Learned estimates of DFT results for known or invented materials (not first-principles results):

Compound	Symmetry	Functional	Estimated band gap with spin-orbit coupling [eV]
triclinic Lu4NpTl2BiO12	P-1, triclinic	ML-HSE06	1.90